Pb₃Er₅Ge (P6₃/mcm), (101̄1) slab by ML-PBEsol -> surface energy per unit area 1.2 J m-2
Mn3Ir4Al2Sb3 (P-43m), (111) surface by ML-r2SCAN+rVV10 -> surface energy per unit area 1.5 J m-2